Machine-learning estimates, not calculations

Boron substituting for zirconium next to nitrogen on the oxygen site in m-ZrO2 was studied in estimated HSE06 (remark: shallow levels aren't counted), where its +3/+2 thermodynamic level (from VBM) equals 1.71 eV.

Within ML-predicted HSE06, a vanadium interstitial defect next to a substitutional tin dopant in diamond cubic silicon is found to have a binding energy (positive if they attract) (Sn_Si(0) + vanadium_i(+1) → Sn_Si–vanadium_i(+1)) of 0.17 eV.

A Se_As substitution paired with titanium substituting for boron in zinc-blende BAs was studied in surrogate HSE06, where its binding energy associated with Se_As(-1) + Ti_B(0) → Se_As–Ti_B(-1) equals 0.88 eV.

Within estimated r2SCAN, the +3 state of the interstitial Lu atom in CaF2 in Fm-3m (fluorite-type) is found to have a long-range migration barrier of 2.93 eV.